# Predictions of a model fitted to DFT for materials that may not exist (not first-principles results)

## CsGdTeSe (R3m)
ML-r²SCAN+rVV10 results
hole effective mass m_p*: 0.7 m_e